Surrogate-model predictions

* orthorhombic YSi(001) on a scheelite CaWO4(101) substrate: ML-r2SCAN+rVV10 (remark: this method failed a lab check: work of separation) work of separation 0.9 J/m²
* monoclinic MgWO4(010) on a cubic ErAuSn(110) substrate: ML-r2SCAN+rVV10 work of separation 1.07 J/m²
* tetragonal YPO4(110) on a tetragonal ScPO4(110) substrate: ML-r2SCAN+rVV10 work of separation 1.05 J/m²
* tetragonal MoO2(001) on a tetragonal HfO2(001) substrate: ML-r2SCAN+rVV10 (remark: this method failed a lab check: work of separation) work of separation 2.53 J/m²
* Cmcm TiSi2(001) on Cmcm LaRh(001): ML-r2SCAN+rVV10 work of separation 2.64 J/m²
* tetragonal BaTiO3(110) on a half-Heusler YNiSb(110) substrate: ML-r2SCAN+rVV10 work of separation 1.69 J/m²
* hexagonal Hf5Ge3(0001) on a trigonal SrMg2Sb2(0001) substrate: ML-r2SCAN+rVV10 (remark: this method failed a lab check: work of separation) work of separation 2.26 J/m²
* cubic Pd3Sn(100) on a cubic LuMg(110) substrate: ML-r2SCAN+rVV10 work of separation 4.09 J/m²
* tetragonal WSi2(110) on a triclinic Bi4O7(010) substrate: ML-r2SCAN+rVV10 (remark: this method failed a lab check: work of separation) work of separation 1.15 J/m²
* 1T-PdTe2(0001) on a cubic ZrO2(111) substrate: ML-r2SCAN+rVV10 (remark: this method failed a lab check: work of separation) work of separation 0.34 J/m²
* cubic LaCd(100) on a tetragonal Nb5Ge3(110) substrate: ML-r2SCAN+rVV10 work of separation 2.67 J/m²
* P42/nmc ZrO2(100) on Fm-3m SrTe(100): ML-r2SCAN+rVV10 work of separation 0.55 J/m²